Estimated by a model fitted to DFT

Q: What does surrogate r2SCAN+rVV10 give for NbIr(101) [P4/mmm] on top of Sr(0001) [P6₃/mmc]?
A: The work of separation is 2.1 J/m².